Estimated by a model fitted to DFT

polar orthorhombic HfO2, Al on Hf's site next to interstitial Na; ML-predicted HSE06 (remark: shallow levels aren't counted); E(0/-1) − E_VBM 5.89 eV
α-quartz SiO2 (space group P3221), complex of a Be atom occupying a Si site and a K atom at an interstitial site; ML-predicted HSE06 (remark: shallow levels aren't counted); transition level above valence band (0/-1) 2.08 eV
monoclinic ZrO2, As_O-Ge_Zr complex; estimated HSE06 (remark: shallow levels aren't counted); energy of the +7/+5 transition above the valence band top 0.64 eV
β-Ga2O3, Si_Ga substitution paired with a beryllium interstitial; estimated HSE06 (remark: shallow levels aren't counted); thermodynamic +3/+1 level above the valence band 3.75 eV
rutile SnO2, nearest-neighbour configuration of Sn at a site normally held by O and a single Cl atom replacing O; ML-estimated HSE06 (remark: shallow levels aren't counted); +3/+2 thermodynamic level (from VBM) 1.73 eV
alpha-Al2O3, Al vacancy adjacent to Sb at a site normally held by Al; estimated HSE06 (remark: shallow levels aren't counted); transition level above valence band (-1/-3) 5.78 eV
β-SiC, complex of selenium replacing a carbon atom and a silicon vacancy; ML-predicted HSE06 (remark: shallow levels aren't counted); +1/0 level relative to the VBM 1.47 eV
Hf0.5Zr0.5O2 in hafnia's polar orthorhombic form, with Hf and Zr in alternate (001) planes, Sb substituting for Zr next to Si at a Zr site; surrogate HSE06 (remark: shallow levels aren't counted); ε(-1/-2) − E_V 5.23 eV
diamond cubic Si, single Sb atom replacing Si immediately neighbouring the Pd-on-Si substitution; ML-predicted HSE06 (remark: shallow levels aren't counted); thermodynamic 0/-1 level above the valence band 1.01 eV
hafnon, HfSiO4, complex of a gallium atom occupying a silicon site and interstitial fluorine; ML-predicted HSE06 (remark: shallow levels aren't counted); ε(0/-1) − E_V 1.55 eV
zincite (ZnO), In replacing a Zn atom paired with a Te_O substitution; ML-HSE06 (remark: shallow levels aren't counted); position of the +2/+1 level above the VBM 0.01 eV
zircon-type ZrSiO4, Nb replacing a Si atom next to Y at a Si site; estimated HSE06 (remark: shallow levels aren't counted); thermodynamic +1/0 level above the valence band 0.8 eV